Surrogate-model predictions

diamond-cubic germanium, substitutional Al dopant adjacent to a substitutional Mn dopant (Al_Ge–Mn_Ge) by ML-estimated HSE06 (remark: shallow levels aren't counted) → (0/-) defect level above the top of the valence band 0.49 eV
TiSi2 (Fddd), Mg migration by the vacancy mechanism, C54, on Ti's site, paired with a vacancy of Ti by ML-r²SCAN → migration barrier 3.87 eV